Estimated by a model fitted to DFT

Q: What does estimated r²SCAN+rVV10 give for cubic TiIr3 (100) on top of cubic Fe (100)?
A: The ideal work of separation is 4.77 J/m^2.